Machine-learning estimates for real and hypothetical materials:

[ML-r2SCAN+rVV10 with HSE06 band edges] NiCl₂(0001) grown on cubic ZnS(110): valence offset (film less substrate) = -1.44 eV
[ML-r2SCAN+rVV10 with HSE06 band edges] ScAlN₂(010) [wurtzite (10-10)] grown on Lu₂O₃(110): valence offset (film less substrate) = 1.84 eV
[ML-r2SCAN+rVV10 with HSE06 band edges] CdSnAs₂(110) grown on Ag₂ZnSnS₄(001): valence offset (film less substrate) = 0.37 eV
[ML-r2SCAN+rVV10 with HSE06 band edges] MgB₉N(0001) grown on SrHfO₃(101), lattice match 2: valence offset (film less substrate) = 2.64 eV